Task: estimate the ML-r2SCAN meta-GGA result for tetragonal Au4Cs4Ni3Sc5 (space group P42/mnm).
Answer: density ρ 6.32 g/cm³

Q: What does ML-r2SCAN meta-GGA give for rhombohedral AgBa6N (space group R-3)?
A: The density of states at the Fermi energy is 0.74 per eV per atom.

Task: estimate the ML-r2SCAN meta-GGA result for monoclinic AuKO8S2 (space group Cc).
Answer: minimum lattice contribution to the thermal conductivity 0.633 W/mK

Task: estimate the ML-r2SCAN meta-GGA result for Mg2BiSbO6 (space group R-3).
Answer: first-moment Debye temperature 675 K

Q: What does ML-r2SCAN meta-GGA give for Al6GaCoCu4S16 (space group C2)?
A: The reflectivity at 450 nm is 17.4 %.

Task: estimate the ML-r²SCAN and r²SCAN+rVV10 result for Ba3Cs2Te4 (space group C2/m).
Answer: ionic part of the relative permittivity 4.7

Q: What does ML-r2SCAN meta-GGA give for tetragonal BCaCo2Si (space group I4mm)?
A: The energy of formation including the spin-orbit interaction is -0.43 eV atom⁻¹.

Task: estimate the ML-r2SCAN meta-GGA result for BaPb3 (space group P63/mmc).
Answer: imaginary part of the interband dielectric function at 0.5 eV 50

Task: estimate the ML-r2SCAN meta-GGA result for Ce3PrS4 (space group C2/m).
Answer: VLT (10 nm film) 63.2 %

Task: estimate the ML-r²SCAN+U and HSE06 result for NiZnMo2O8 (space group P1).
Answer: hydrostatic charge coefficient dh (absolute value) 2.62 pC/N

Q: What does ML-r²SCAN shifted to the HSE06 gap + spin-orbit coupling give for trigonal Br2ClRb3 (space group P-3m1)?
A: The index of refraction along c at a wavelength of 589 nm is 1.60.

Q: What does ML-r2SCAN meta-GGA give for trigonal KBa2C12H3 (space group P-3m1)?
A: The lightness in the CIE L*a*b* color space is 59.0.

Q: What does ML-r²SCAN+rVV10 shifted to the HSE06 gap give for CaAl2S4 (space group I422)?
A: The n at 589 nm is 2.24.

Q: What does ML-r²SCAN + spin-orbit coupling give for orthorhombic Br8Cs24O9S3Tl8 (space group Fmm2)?
A: The k-linear spin-splitting coefficient of the valence band is 0.0963 eV Å.

Q: What does ML-r²SCAN+rVV10 give for rhombohedral In6IrO12 (space group R-3)?
A: The elastic modulus is 171 GPa.

Q: What does ML-r²SCAN shifted to the HSE06 gap give for monoclinic F6NaRb2Yb (space group P21/c)?
A: The direct absorption edge (α = 1 μm⁻¹) is 8.26 eV.

Q: What does ML-r2SCAN meta-GGA give for orthorhombic HgO3Ru (space group Pmmm)?
A: The imaginary part of the interband dielectric function at 0.5 eV is 17.1.

Task: estimate the ML-r2SCAN meta-GGA result for tetragonal Cr3Mn4Mo (space group I4/mmm).
Answer: ωp,max 4.07 eV

Q: What does ML-DFT (PBEsol) give for cubic Ac3Ce3O8 (space group I-43d)?
A: The largest atom-resolved magnetic moment is 0.61 Bohr magnetons.

Task: estimate the ML-r2SCAN meta-GGA result for orthorhombic Fe2MnPd (space group Pmma).
Answer: bare conduction-electron plasma energy Ep 5.02 eV

Q: What does ML-r2SCAN meta-GGA give for monoclinic Ag4Au5CaGa2Pd3 (space group C2/m)?
A: The cohesive energy is 3.53 eV atom⁻¹.

Task: estimate the ML-r2SCAN meta-GGA result for tetragonal Al28CaSr22Zn24 (space group I-4m2).
Answer: elastic stiffness C66 31.4 GPa

Q: What does ML-r2SCAN meta-GGA give for the (11-20) surface of CuHFO4 (space group R-3) (from the bulk band edges)?
A: The CBM depth below vacuum is 7.05 eV.

Q: What does ML-r2SCAN meta-GGA give for rhombohedral O46Pb15Rb11Sc7 (space group R3)?
A: The in-plane (ab) hole effective mass is 8.6 m_0.